Estimates, from a fitted model

Columns: ML-estimated thermal conductivity [W/mK]; ML-estimated Debye temperature [kelvin]
In3P3N8 is 11 520
Hg2S is 0.8 110
NaLi15Al4Se14 is 1.5 290
SrEr2S4 is 2.0 280
rhombohedral SrGa2GeSe6 (R3) is 0.70 220
CsRe6S8I3 is 1.6 150
Ca0.85Sr0.15Br2 is 1.1 180
PrTaTe is 5.7 190
Li2Yb12S19 is 1.6 260
SrCo2Ge2O8 is 2.4 370
Ba3SrIrO6 is 1.6 290
rhombohedral K2GeSeO6 (R-3) is 3.0 400
Zr0.9W0.1Br2.87 is 0.9 150
VCoP is 10 600
C2/c KY(TeO4)2 is 2.9 360
AgTlS2 is 1.1 170